## SiO2 (space group Cm), O vacancy (V_O), in the growth limit that most favours this defect
ML-r²SCAN with HSE06 band edges results
remark: further charges may be stable
formation energy with Fermi level in mid gap: 1.14 eV

## a-SiO2/actinium oxide/a-HfO2 heterostructure
ML-r2SCAN results
remark: a learned potential made the glass; this method failed a lab check; the HfO2 is largely crystalline
threshold shift: -0.599 V

## NdTb3S6 (space group P21/m)
ML-r2SCAN results
static permittivity: 15.7

## junction between InAs1−xPx (x = 0.8125) and In0.75Al0.25As0.625P0.375 grown on InP(001)
ML-HSE06 + SOC results
remark: this method failed a lab check
electron barrier from the first layer into the second: 0.14 eV